This document contains no calculations or measurements, only machine-learned estimates of what each named method would give. Some random noise has been added.

For a tungsten–fluorine defect pair (W_{i}–F_{Ge}) in zinc blende Si0.5Ge0.5 (an ordered alloy), we find the surrogate HSE06 association energy (neutral pair from neutral constituents, positive if bound) to be 2.4 eV.
Our surrogate r2SCAN estimate of the best-site segregation energy (interface minus semiconductor interior) for the beryllium-on-Si substitution at the YGe/Si(110) interface (remark: an idealized interface) is -1.69 eV.
Estimated segregation energy (minimum dopant energy over interface sites minus its energy within the semiconductor) for one molybdenum atom in an interstitial position at the boundary between Si(111) and a film of Y3Ge5 (AlB2 type with ordered vacancies) (remark: an idealized interface) (surrogate r2SCAN): about -0.40 eV.
The surrogate HSE06 functional places the E_b (isolated defects minus complex) for neutral defects for a nitrogen interstitial defect paired with nickel at the aluminum position (N_i–Ni_Al) in rhombohedral perovskite AlLaO3 at about 1.3 eV.
For a substitutional arsenic atom at the interface between Be and SiGe(001) (remark: an idealized interface), the interface segregation energy (lowest-energy interface site minus semiconductor bulk site) expected from surrogate r2SCAN is -1.0 eV.
The predicted relaxed work of separation (impurity left on the energetically preferred surface) for Ta(110) deposited over hydrogen at an areal density of 6.5 nm^-2 on YTaO4(010) (remark: not checked against measurements), using surrogate r2SCAN, is 0.8 J m-2.
